Surrogate-model predictions

| Crystal | Symmetry | System | Method | Remark | Result |
|---|---|---|---|---|---|
| bixbyite In2O3 | Ia-3 | W_In-K_i pair | estimated HSE06 | shallow levels aren't counted | (+3/+2) level measured from the valence band maximum 2.49 eV |
| Si2N2O | Cmc21 | N monovacancy in the first coordination shell of a vacant O site | ML-estimated HSE06 | shallow levels aren't counted | (+3/+1) level measured from the valence band maximum 0.7 eV |